Properties predicted by machine learning (not simulated directly):

With ML-r²SCAN+rVV10, we obtain for RbIr2TaSe4 [Ama2] a S-wave velocity V<sub>S</sub> of 1.44 km/s.